Estimated by a model fitted to DFT

compound & symmetry & case & functional & result \\
\hline
4H-SiC & P63mc & substitutional Sb on the C sublattice paired with an extra, interstitial C atom & ML-predicted HSE06 & binding energy (positive if they attract) (Sb_C(+1) + C_i(-1) → Sb_C–C_i(0)) 0.91 eV \\
polar orthorhombic HfO2 & Pca21 & complex of Be at a Hf site and Sc on the Hf site & ML-predicted HSE06 & energy gain upon Be_Hf(0) + Sc_Hf(-1) → Be_Hf–Sc_Hf(-1) 0.78 eV \\
α-Al2O3 & - & Te on O's site next to a vacancy of Al & surrogate HSE06 & binding energy (attraction positive) for Te_O(+3) + v_Al(+2) → Te_O–v_Al(+5) 6.51 eV \\
wurtzite GaN & - & In-on-Ga substitution paired with a single Cu interstitial at nearest-neighbour distance & surrogate HSE06 & binding energy (positive if they attract) (Fermi level at the conduction band's bottom) 0.18 eV \\